# Values estimated by a neural network for known or invented materials (not simulated directly)

At the ML-r2SCAN with HSE06's shift level, glassy Ge15Sb11Se74 (at.%) (remark: a learned potential made the glass; this method failed a lab check) shows an estimated Tauc gap of 1.58 eV.

At the ML-r2SCAN with HSE06's shift level, amorphous Ge48S28Se24 (remark: a learned potential made the glass; this method failed a lab check) shows an estimated Tauc gap of 1.01 eV.

According to ML-r2SCAN with HSE06's shift, amorphous Fe47Zr35Cu18 oxide (remark: a learned potential made the glass; this method failed a lab check) has an estimated Tauc gap of 3.90 eV.

According to ML-r2SCAN with HSE06's shift, glassy Ga32Sb14Te54 (at.%) (remark: a learned potential made the glass; this method failed a lab check) has an estimated Tauc gap of 0.87 eV.

At the ML-r2SCAN with HSE06's shift level, glassy (HfO2)0.626(SiO2)0.257(Sc2O3)0.061(Al2O3)0.056 (remark: a learned potential made the glass; this method failed a lab check) shows an estimated Tauc gap of 5.75 eV.

According to ML-r2SCAN with HSE06's shift, glassy (In2O3)0.527(WO3)0.366(GeO2)0.107 (remark: a learned potential made the glass; this method failed a lab check) has an estimated Tauc gap of 3.47 eV.

According to ML-r2SCAN with HSE06's shift, amorphous Ge7Ag75S18 (remark: a learned potential made the glass; this method failed a lab check) has an estimated Tauc gap of 1.57 eV.

At the ML-r2SCAN with HSE06's shift level, amorphous Ge37In8Se55 (remark: a learned potential made the glass; this method failed a lab check) shows an estimated Tauc gap of 1.01 eV.

At the ML-r2SCAN with HSE06's shift level, glassy Zr4Sb71S25 (at.%) (remark: a learned potential made the glass; this method failed a lab check) shows an estimated Tauc gap of 0.38 eV.

At the ML-r2SCAN with HSE06's shift level, amorphous Si23As12Lu65 (remark: a learned potential made the glass; this method failed a lab check) shows an estimated Tauc gap of 2.49 eV.

At the ML-r2SCAN with HSE06's shift level, glassy Ta10P33Se17S40 (at.%) (remark: a learned potential made the glass; this method failed a lab check) shows an estimated Tauc gap of 1.76 eV.

According to ML-r2SCAN with HSE06's shift, glassy (SiO2)0.649(B2O3)0.311(Al2O3)0.041 (remark: a learned potential made the glass; this method failed a lab check) has an estimated Tauc gap of 7.99 eV.

According to ML-r2SCAN with HSE06's shift, amorphous Y56Ta44 oxynitride with 63% N (remark: a learned potential made the glass; this method failed a lab check) has an estimated Tauc gap of 3.13 eV.

According to ML-r2SCAN with HSE06's shift, glassy P23Se77 (at.%) (remark: a learned potential made the glass; this method failed a lab check) has an estimated Tauc gap of 1.58 eV.

According to ML-r2SCAN with HSE06's shift, glassy (Al2O3)0.266(PbO)0.418(HfO2)0.316 (remark: a learned potential made the glass; this method failed a lab check) has an estimated Tauc gap of 3.65 eV.

According to ML-r2SCAN with HSE06's shift, amorphous As21In57Nb22 (remark: a learned potential made the glass; this method failed a lab check) has an estimated Tauc gap of 1.35 eV.